Machine-learning estimates, not calculations

Formula & Theory & Remark & Work of separation per unit area [J/m²] \\
\hline
cubic ScAuSn(110) on antifluorite magnesium silicide (110) & ML-estimated r2SCAN+rVV10 & - & 2.38 \\
rhombohedral potassium bromate (11-20) on α-BaCu2S2(100) & ML-estimated r2SCAN+rVV10 & - & 0.7 \\
cubic barium fluoride (110) on rhombohedral RbDyO2(10-14) & ML-estimated r2SCAN+rVV10 & - & 0.59 \\
antiperovskite Ti3InN(100) on bcc niobium(100) & ML-estimated r2SCAN+rVV10 & - & 3.93 \\
B27-TiB(101) on rhombohedral thallium bismuth telluride (0001) & ML-estimated r2SCAN+rVV10 & this method failed a lab check: work of separation & 2.28 \\
antifluorite diiridium phosphide (110) on tetragonal digallium pentatelluride (101) & ML-estimated r2SCAN+rVV10 & this method failed a lab check: work of separation & 1.73 \\
cubic Mo3Ga(111) on indium monoselenide (0001) (P-6m2) & ML-estimated r2SCAN+rVV10 & this method failed a lab check: work of separation & 1.99 \\
ZrSi2-type hafnium digermanide (010) on half-Heusler TaRuSb(110) & ML-estimated r2SCAN+rVV10 & this method failed a lab check: work of separation & 2.73 \\